Estimated by a model fitted to DFT

According to ML-predicted r²SCAN+rVV10, a hexagonal WB₂(0001)/cubic YH₂(111) stack has a work of separation of 2.67 J/m².

At the ML-predicted r²SCAN+rVV10 level, a tetragonal BaCu₂O₂(001)/tetragonal AgLaOS(102) stack shows a work of separation of 1.34 J/m².

According to ML-predicted r²SCAN+rVV10, Fm-3m ZrC(100) on Pm-3m PrHg(110) has a work of separation of 1.8 J/m².

According to ML-predicted r²SCAN+rVV10, an α-CaF₂(111)/orthorhombic Ca₃GeO(110) stack has a work of separation of 0.95 J/m².